Output of a DFT surrogate for known or invented materials (not simulated directly):

We ran ML-hybrid DFT (HSE06) on substitutional arsenic on the sulfur site in HfS2 (space group R-3m, rhombohedral) (remark: further charges may be stable) and found that its trap level Et − Ev (0/-) is 0.78 eV.

We ran ML-HSE06 + SOC on Al0.875Ga0.125Sb/In0.875Ga0.125As on InP(001) (remark: this method failed a lab check) and found that its Ev(Al0.875Ga0.125Sb) - Ev(In0.875Ga0.125As) is 0.41 eV.

We ran ML-r2SCAN+rVV10 on a NiTe2 contact to 1L WSe2 and found that its unrelaxed interfacial cleavage energy is 0.30 J m⁻².

We ran ML-r2SCAN+rVV10 on amorphous Bi51Ti27Ca22 oxide (remark: a learned potential made the glass) and found that its volumetric mass density is 6.51 g cm⁻³.

We ran ML-DFT (r2SCAN) on Ca3Mn on amorphous HfO2 (remark: a learned potential made the glass; this method failed a lab check) and found that its gate electrode EWF is 3.25 eV.

When Mo(N3)6 (space group P-3) is calculated with ML-r2SCAN+rVV10, the compression modulus is 12.8 GPa.

We ran ML-r2SCAN with HSE06 band edges on the oxygen vacancy in ZnTiSiO5 (space group C2/c, monoclinic) (in the growth that favours it most) (remark: further charges may be stable) and found that its defect formation energy at mid-gap is -1.07 eV.

We ran ML-DFT (r2SCAN) on the Nb4FeBi2(301) surface (space group I4/mcm, tetragonal) and found that its specific surface energy is 1.11 J m⁻².